Surrogate-model predictions

Pm-3m RuAl (100) covered by Pbam Y4C5 (010)
functional: ML-estimated r2SCAN+rVV10
interfacial work of separation: 4.3 J/m²

Fd-3m ZrMo2 (111) covered by P63/mcm Ta5N6 (0001)
functional: ML-estimated r2SCAN+rVV10
interfacial work of separation: 4.8 J/m²

I-4 Zr3Te(110) on Pa-3 RuS2(100)
functional: ML-estimated r2SCAN+rVV10
remark: this method failed a lab check: work of separation
interfacial work of separation: 3.9 J/m²

I41/amd Sn(110) on R-3m PdCoO2(01-12)
functional: ML-estimated r2SCAN+rVV10
interfacial work of separation: 1.5 J/m²